Compound  Space group  Case  Theory  Swap energy ΔE_swap for two nearby atoms [eV]
Sr3In2P4  Pnnm, orthorhombic  In–Sr antisite pair, charge: 0  ML-r²SCAN+rVV10  2.35